Surrogate-model predictions.

ML-r2SCAN with HSE06 band edges run on monoclinic YAl7N8 (No. 8), Si_N defect (remark: further charges may be stable) finished: charge-state transition level (+1/0) referenced to the VBM = 1.95 eV
ML-r2SCAN with HSE06's shift run on a-Hf0.61Se0.31Te0.08 (remark: a learned potential made the glass; this method failed a lab check) finished: estimated optical band gap Eg from the Tauc plot = 2.54 eV
ML-r²SCAN run on orthorhombic Ca6AuGa5 (No. 65) finished: formation energy = -0.52 eV per atom
ML-HSE run on KZr2AsS2 (P-3m1) finished: estimated bandgap = 0.00 eV
ML-r2SCAN+rVV10 run on tetragonal CaCoGe (No. 129), Co and Ge on each other's sites, charge: 0 finished: site-exchange energy for two neighboring atoms = 2.65 eV
ML-HSE run on rhombohedral Mo31PO48 (No. 146) finished: estimated bandgap = 1.86 eV
ML-r2SCAN+rVV10 run on tetragonal CsEuFCl2 (No. 127) finished: effective hole mass = 28.8 m_e
ML-r2SCAN+rVV10 run on a-Si0.68Ge0.21Ba0.11O1.89 (remark: a learned potential made the glass) finished: energy of formation from the elements = -2.75 eV per atom
ML-r2SCAN+rVV10 run on hexagonal ordered MnSe0.5S0.5 (No. 187), V_Mn⁰ defect, Mn-rich regime finished: defect formation energy = 1.62 eV
ML-HSE run on CuGa3O6 (R3), (02-21) surface, from the bulk band edges finished: IP = 8.38 eV
ML-r2SCAN with HSE06 band edges run on monoclinic MgMoO4·H2O (No. 15), V_H defect (remark: further charges may be stable) finished: charge-state transition level (0/−1) referenced to the VBM = 2.30 eV
ML-r²SCAN run on a-In0.43Te0.36Zr0.15Ge0.06O1.78 (remark: a learned potential made the glass) finished: εs = 16.8
ML-r²SCAN run on orthorhombic Rb3TaO4 (No. 31), (1 1 0) surface finished: IP = 4.00 eV
ML-r2SCAN with HSE06 band edges run on cubic Ag6SnWSe8 (No. 216), Ag_Sn defect, in the growth limit that most favours this defect (remark: further charges may be stable) finished: ΔHf (EF = E_VBM + Eg/2) = 1.24 eV
ML-r2SCAN+rVV10 run on amorphous silicon calcium yttrium oxynitride (Si0.57Ca0.24Y0.19O0.666N0.666) (remark: a learned potential made the glass) finished: energy of formation from the elements = -2.30 eV per atom
ML-r²SCAN run on HgBeSe2 (I-42d) finished: estimated bandgap = 1.36 eV